Estimates, from a fitted model

For each compound: ML-estimated thermal conductivity κ [W m⁻¹ K⁻¹]; ML-estimated Debye temperature [K]; ML-estimated elastic modulus [GPa]; ML-estimated mean atomic volume [Å³]; ML-estimated bulk modulus [gigapascals]
LaZn4Sb12, 1.47 227 75 27.5 51
ScAgS2, 1.37 264 71 19.86 69
LiBa3VO6, 1.24 309 90 15.90 70
CoZr2O5 (Cmcm, #63), 3.52 505 190 12.31 160
HfCoPb, 4.47 242 150 18.26 129
AlIn2Sb2As, 3.53 242 67 30.0 55
K3InN2, 2.85 261 45 22.0 36.2
Al5Sc3O12, 10.8 824 300 9.92 201
Pr3Sb0.1Ti0.9Bi5, 7.5 170 71 28.5 64
Y6CuTe2 (P-62m, #189), 4.12 235 77 27.2 60
Ag3SnB7, 25.6 454 200 11.10 144
Ga0.56In0.44As0.113Sb0.887, 4.08 238 69 30.1 55
Y2Os2O7, 4.35 454 220 12.01 198
CaCu2Se4Sn (I222, #23), 1.08 207 45 24.4 42.6
Cu3NbS2.8Te1.2, 2.55 267 64 21.9 41.7
ordered Na0.5Cs0.5I, 0.63 122 16 43.4 12.6
Ho1.99Mg0.01O3, 8.2 388 180 14.83 150
Gd2Au2S7, 1.75 218 58 22.0 52
Sr2GeSe2S2, 1.08 234 49 26.8 37.0
EuZn2In3Sb6Ga, 1.55 197 57 29.3 48.3
Ca3YZr2ClO8, 2.19 490 150 14.69 115
Li3CrRh2O6, 4.78 515 170 9.09 138
K3YSb2, 1.14 183 28 37.6 20.5
KBeAs, 10.8 351 69 22.8 38.1